Machine-learning estimates, not calculations

Calculations on a film of Ni(001) on ScB2(10−11) with ML-r²SCAN+rVV10 (remark: this method has passed no lab check, and failed one on pairs that react) yield a work of separation (WoS) of 4.2 J/m².
With ML-r²SCAN+rVV10, we obtain for Cmcm TiSi2(010) on P21/c Ba3As14(011) (remark: this method failed a lab check: work of separation) a work of interfacial separation of 1.1 J/m².
Calculations on P-3m1 ZrTe2(0001) on Fm-3m ZrO2(111) with ML-r²SCAN+rVV10 (remark: this method failed a lab check: work of separation) yield a work of interfacial separation of 0.3 J/m².
With ML-r²SCAN+rVV10, we obtain for MoN(10-10) [P63mc] on Cu3NbSe4(100) [P-43m] (remark: this method failed a lab check: work of separation) a work of interfacial separation of 1.1 J/m².